Learned estimates of DFT results for known or invented materials (not first-principles results):

Na2SnSeO2 in Pbcn, (100) surface by ML-r²SCAN+rVV10 → surface formation energy 0.43 J/m²